Estimates for ideal, clean interfaces

orthorhombic YF3(101) with a cubic BaF2(110) overlayer was studied in surrogate r2SCAN+rVV10, where its work of separation equals 0.47 J/m².
rhombohedral RbHoO2(10-14) with a tetragonal Mo3B2(201) overlayer was studied in surrogate r2SCAN+rVV10 (remark: this method failed a lab check: work of separation), where its work of separation equals 1.18 J/m².
fluorite-type NiSi2(111) with a cubic RuAl(110) overlayer was studied in surrogate r2SCAN+rVV10, where its work of separation equals 3.52 J/m².
C2/c VS4(11-1) on P42/mnm TiO2(101) was studied in surrogate r2SCAN+rVV10, where its work of separation equals 0.3 J/m².